Estimates, from a fitted model

For each compound: ML-estimated Youngs modulus [GPa]; ML-estimated bulk modulus [GPa]; ML-estimated melting temperature T_m [kelvins]; ML-estimated thermal conductivity [W/(m K)]
Ta0.6Al0.4 | 268, 180, 2280, 25.1
CoFeSb | 154, 120, 1316, 18.2
PtIn (P213, No. 198) | 139, 160, 1466, 24.2
ReBiI5 | 19.3, 13, 686, 0.52
Ta0.54Fe0.333Ce0.037Al0.09 | 216, 200, 1837, 6.3
Y0.98Ca0.02BiO3 | 107, 78, 1654, 1.64
Ba1.52Sr0.48YbAsCe0.018O6.04 | 134, 100, 2050, 2.69
Fe0.74Mn0.26 | 210, 140, 1649, 24.1